tetragonal CaPd₁₅Th₄ [P4/mmm]
functional: ML-DFT-r2SCAN
plasma frequency: 3.5 eV

Pt6ZnIn [Fm-3m]
functional: ML-r²SCAN, from the Fermi surface
mean plasma frequency: 5.4 eV

Cr2NiGe [P4/mmm]
functional: ML-DFT-r2SCAN
plasma frequency: 3.1 eV

Th2CoNi6Ir3 [Cmmm]
functional: ML-DFT-r2SCAN
plasma frequency: 3.2 eV